Estimates for ideal, clean interfaces

Crystal	Functional	Remark	Work of separation [J/m²]
Ir(001) on ScN(001) (rock salt structure)	ML-estimated r²SCAN+rVV10	this method failed its lab check	2.25